compound; symmetry; method; remark; result
cubic scandium trialuminide (100)/orthorhombic molybdenum trioxide (100) interface; -; ML-r2SCAN+rVV10 with HSE06 band edges; this method failed a lab check; electron Schottky barrier 0.15 eV
MgCdGe2As4; I-4; ML-r²SCAN; without LO-TO splitting; highest-frequency Γ mode without LO–TO splitting 300 cm⁻¹
ScYAsS; P4/mmm; ML-r²SCAN; -; plasma energy 5.03 eV
Pm-3m TmIn3(110) on P-43m Cu3TaS4(110); -; ML-r2SCAN+rVV10; this method failed a lab check; work per unit area to separate the interface into two free surfaces 1.28 J/m2